Calculated results with some random noise added

With approximate HSE06 hybrid DFT, we obtain for Te at a substitutional site paired with a C interstitial in Si (remark: the host may rearrange around Te_Si–C_i(0)) an E<sub>bind</sub> (energy released on pairing) for (Te<sub>Si</sub>-C<sub>i</sub>)<sup>×</sup> formed from Te<sub>Si</sub><sup>×</sup> + C<sub>i</sub><sup>×</sup> of 1.22 eV.